{"compound": "Br solute in Co at 450 K", "method": "ML-r2SCAN meta-GGA", "Gibbs free energy of grain boundary segregation [eV]": -1.25}
{"compound": "Co in hcp Co at 650 K", "method": "ML-r2SCAN meta-GGA", "Gibbs free energy of grain boundary segregation [eV]": -0.10}
{"compound": "Co solute in Mo at 600 K", "method": "ML-r2SCAN meta-GGA", "Gibbs free energy of grain boundary segregation [eV]": -1.05}
{"compound": "Cr solute in Cu at 900 K", "method": "ML-r2SCAN meta-GGA", "Gibbs free energy of grain boundary segregation [eV]": -0.30}
{"compound": "Fe solute in Al at 850 K", "method": "ML-r2SCAN meta-GGA", "Gibbs free energy of grain boundary segregation [eV]": -0.34}
{"compound": "Ti in Pd at 900 K", "method": "ML-r2SCAN meta-GGA", "Gibbs free energy of grain boundary segregation [eV]": 0.00}
{"compound": "P solute in Ir at 600 K", "method": "ML-r2SCAN meta-GGA", "Gibbs free energy of grain boundary segregation [eV]": -1.78}
{"compound": "Y in W at 900 K", "method": "ML-r2SCAN meta-GGA", "Gibbs free energy of grain boundary segregation [eV]": -1.85}